Surrogate-model predictions

ML-predicted r2SCAN+rVV10 run on rhombohedral PdCoO2(0001) grown on cubic AcH2(110) finished: work per unit area to separate the interface into two free surfaces = 3.93 J m-2
ML-predicted r2SCAN+rVV10 run on B2 TiTc(110) grown on hexagonal SrPd5(10-10) finished: work per unit area to separate the interface into two free surfaces = 4.33 J m-2